Machine-learning estimates, not calculations

## Cu2ZnGeS4(110) with a ZnTe(110) overlayer
estimated r2SCAN+rVV10 results
interface separation energy: 0.66 J/m^2